Crystal  Symmetry  System  Method  Remark  Result
Sr6Ir  Cmcm  (111) surface  ML-r²SCAN  -  work function Φ 2.54 eV
ordered Hg₀.₅Cd₀.₅S  Pmn2₁  silver atom occupying a mercury lattice site  ML-HSE  further charges may be stable  (+/0) defect level above the top of the valence band 0.09 eV
Ag₆CV₂  P3̄m1  -  ML-r²SCAN  -  plasma frequency 4.34 eV
Ba₃Nb₂O₁₂Sc₂Sr  Pn3̄m  -  ML-r²SCAN  -  high-frequency relative permittivity 4.74
Mg₄MnO₈Ti  Cmmm  Mn_Ti + Ti_Mn antisite pair, charge: 0  ML-r2SCAN+U  -  antisite pair formation energy (nearby sites) -0.01 eV
K2Ta4O11  R-3c  -  ML-r2SCANh  -  static dielectric constant κ 40.5
Al₁₂Ni₈PdV₃  P4/mmm  -  ML-r²SCAN  -  plasma frequency 3.08 eV
Ag3SiTe3  C2/m  (100) surface  ML-r2SCAN+rVV10  -  surface energy per unit area 0.30 J m⁻²
In₆MgN₁₂Si₃Zn₂  I4̄  -  ML-r²SCAN  without LO-TO splitting  maximum zone-center phonon frequency (no LO-TO splitting) 817 1/cm
BaYAgTe3  Cmcm  interstitial H, in the growth that favours it most  ML-r2SCAN+rVV10 with HSE06 band edges  further charges may be stable  E_form (EF at midgap) 1.95 eV
Si-Y-O-N glass (cation ratio Si:Y = 72:28, N/(N+O) = 0.34)  -  -  ML-r²SCAN  a learned potential made the glass  estimated bandgap energy with band tails included 3.61 eV
C₂H₈Mn₂N₂S₂  Pbca  -  ML-r2SCAN+rVV10  -  formation energy per atom -0.39 eV per atom